crystal; space group; system; functional; ionization energy [eV]
P7H12C7S10; P-1; (120) surface plane, from the bulk band edges; ML-r2SCAN+rVV10; 5.67